{"formula": "ScB2 on Si(110)", "xc": "ML-r2SCAN with HSE06 band edges", "remark": "this method failed a lab check", "n-type Schottky barrier [eV]": 0.48}
{"formula": "orthorhombic MgBeSb₄", "sg": "F222, No. 22", "xc": "ML-r2SCAN and r2SCAN+rVV10", "electronic part of the relative permittivity (ε_el)": 15.1}
{"formula": "tetragonal Mg₁₅Cd₁₃Se₂S₂₆", "sg": "P4̄m2, No. 115", "xc": "ML-r2SCAN meta-GGA", "ε_∞ (r2SCAN)": 4.51}
{"formula": "K3NaMo2O8", "sg": "C2/c", "xc": "ML-HSE06 hybrid DFT", "predicted bandgap energy [eV]": 6.03}
{"formula": "RuB₂/CdSe(101̄0) Schottky junction", "xc": "ML-r2SCAN meta-GGA", "interfacial energy [J m-2]": 1.60}
{"formula": "hexagonal Si₂Ni₁₅SnGe₂", "sg": "P6/mmm, No. 191", "xc": "ML-r2SCAN meta-GGA", "formation energy per atom [eV per atom]": -0.25}
{"formula": "monoclinic Ca₁₁ZrC₂₄", "sg": "C2/m, No. 12", "xc": "ML-r2SCAN meta-GGA", "ε_∞ (r2SCAN)": 5.97}
{"formula": "rhombohedral C₁₈H₄₈Ge₅", "sg": "R3, No. 146", "xc": "ML-r2SCAN+rVV10", "hole eff. mass [m_0]": 16.8}